{"compound": "LiMo3Se3", "space_group": "P-3", "method": "ML-HSE", "estimated Eg [eV]": 0.0}
{"compound": "Cs10Sn3Ge4Te3S4", "space_group": "P63, no. 173", "method": "ML-HSE", "estimated Eg [eV]": 2.1}
{"compound": "CdIn4Y3", "space_group": "P-43m", "method": "ML-HSEsol", "estimated Eg [eV]": 0.0}
{"compound": "Sr5LiIn2GeAs3", "space_group": "Cm", "method": "ML-HSE", "estimated Eg [eV]": 0.1}